# Output of a DFT surrogate

Ga0.625In0.375N/Ga0.125Al0.875N heterojunction, coherently strained to (0001)-oriented ZnO; ML-HSE06 + SOC (remark: this method failed a lab check); Ec(second layer) - Ec(first layer): 1.72 eV
GaP/Al0.1875Ga0.8125As0.5625Sb0.4375 heterojunction, coherently strained to (001)-oriented InP; ML-HSE06 + SOC (remark: this method failed a lab check); Ec(second layer) - Ec(first layer): 0.28 eV
Ga0.25Al0.75P/InP heterojunction, coherently strained to (001)-oriented Al0.8125Ga0.1875P; ML-HSE06 + SOC (remark: this method failed a lab check); Ec(second layer) - Ec(first layer): -0.12 eV
Al0.8125Ga0.1875As0.0625Sb0.9375/ZnS0.25Se0.0625Te0.6875 heterojunction, coherently strained to (110)-oriented InAs; ML-HSE06 + SOC (remark: this method failed a lab check); Ec(second layer) - Ec(first layer): -0.51 eV
Ga0.9375Al0.0625P/Ge heterojunction, coherently strained to (001)-oriented Ge; ML-HSE06 + SOC (remark: this method failed a lab check); Ec(second layer) - Ec(first layer): 0.11 eV
In0.6875Al0.125Ga0.1875As0.875Sb0.125/In0.1875Al0.8125As0.3125Sb0.6875 heterojunction, coherently strained to (001)-oriented AlSb; ML-HSE06 + SOC (remark: this method failed a lab check); Ec(second layer) - Ec(first layer): 1.15 eV
Al0.4375In0.5625P/Ge heterojunction, coherently strained to (001)-oriented Si; ML-HSE06 + SOC (remark: this method failed a lab check); Ec(second layer) - Ec(first layer): 0.10 eV
In0.3125Ga0.6875As0.25P0.75/Al0.125Ga0.875As0.25P0.75 heterojunction, coherently strained to (110)-oriented GaAs; ML-HSE06 + SOC (remark: this method failed a lab check); Ec(second layer) - Ec(first layer): 0.08 eV
GaAs/GaSb0.1875As0.8125 heterojunction, coherently strained to (110)-oriented GaAs0.375Sb0.625; ML-HSE06 + SOC (remark: this method failed a lab check); Ec(second layer) - Ec(first layer): 0.08 eV
Ga0.0625In0.9375As/In0.75Al0.25As0.9375Sb0.0625 heterojunction, coherently strained to (001)-oriented GaSb; ML-HSE06 + SOC (remark: this method failed a lab check); Ec(second layer) - Ec(first layer): 0.31 eV
Ge/Zn0.5625Cd0.4375S0.6875Se0.3125 heterojunction, coherently strained to (110)-oriented GaAs; ML-HSE06 + SOC (remark: this method failed a lab check); Ec(second layer) - Ec(first layer): -0.22 eV
AlSb0.375P0.625/In0.5Al0.5As0.6875Sb0.3125 heterojunction, coherently strained to (001)-oriented In0.75Al0.25As; ML-HSE06 + SOC (remark: this method failed a lab check); Ec(second layer) - Ec(first layer): 0.10 eV
ZnTe0.3125Se0.6875/In0.625Al0.1875Ga0.1875P heterojunction, coherently strained to (001)-oriented InP; ML-HSE06 + SOC (remark: this method failed a lab check); Ec(second layer) - Ec(first layer): -0.10 eV
Ge/In0.375Al0.625As0.75Sb0.25 heterojunction, coherently strained to (001)-oriented GaAs; ML-HSE06 + SOC (remark: this method failed a lab check); Ec(second layer) - Ec(first layer): 0.09 eV
InAs/Ga0.4375In0.5625As heterojunction, coherently strained to (110)-oriented InAs; ML-HSE06 + SOC (remark: this method failed a lab check); Ec(second layer) - Ec(first layer): -0.08 eV
AlP/Al0.75Ga0.25As0.875P0.125 heterojunction, coherently strained to (001)-oriented GaAs0.3125P0.6875; ML-HSE06 + SOC (remark: this method failed a lab check); Ec(second layer) - Ec(first layer): 0.31 eV